| Formula | Symmetry | System | Method | Remark | Result |
|---|---|---|---|---|---|
| Sr₂CuAu₄Al₃ | #99 | - | ML-DFT (r2SCAN) | - | estimated bandgap 0.00 eV |
| Rb₂BaGeTe₄ | #19 | - | ML-r²SCAN+rVV10 | - | modulus of rigidity 8.7 GPa |
| Tl₁₈Si₇GeMo₃S₁₈O₁₆ | #2 | 300 K | ML-DFT (r2SCAN) | - | lattice thermal conductivity without isotope scattering 0.306 W/(m K) |
| SrZn₄Ga₃ | #123 | - | ML-DFT (r2SCAN) | - | estimated bandgap 0.00 eV |
| CsScSnCl₆ | #149 | - | ML-r²SCAN+rVV10 | - | electron band mass 16.5 m0 |
| Ba2LaF7 | P21/c | - | ML-hybrid DFT (HSE06) | - | electronic part of the relative permittivity (ε_el) 2.40 |
| NiTaN | #164 | - | ML-r²SCAN+rVV10 | - | heat of formation -0.73 eV per atom |
| TlF3 | R-3c | (11-26) surface, from the bulk band edges | ML-DFT (r2SCAN) | - | E_vac − E_VBM 10.44 eV |
| NiGa₂Te₄ bilayer | - | - | ML-r²SCAN+rVV10 | this method failed a lab check | work of separation 0.284 J m⁻² |
| Y₅As₂O₁₀Cl | #12 | - | ML-DFT (r2SCAN) | - | electron band mass 1.09 m0 |
| Mg₃SnTe₄ | #121 | 300 K | ML-DFT (r2SCAN) | - | lattice thermal conductivity without isotope scattering 2.67 W/(m K) |
| Hf₄CuAu(110) slab | #123 | - | an ML model of the study of adsorption in HSE06 (starting from r²SCAN's structures) | - | CO adsorption energy (HSE06) -3.37 eV |
| glassy La₂O₃-Sc₂O₃-SiO₂ (19.6 mol% Sc₂O₃ and 13.1 mol% SiO₂, balance La₂O₃) | - | - | an ML model of a learned potential | - | mass density ρ_m 5.46 g/cm³ |
| In₅Th₃C₈ | #215 | - | ML-DFT (r2SCAN) | - | modulus of rigidity 52 GPa |
| UO2Cl2 | C2/m | (11-1) surface | ML-r²SCAN+rVV10 | - | E_vac − E_VBM 8.38 eV |
| BaNb₁₀SiO₁₉ | #173 | - | ML-DFT (r2SCAN) | - | electron band mass 8.8 m0 |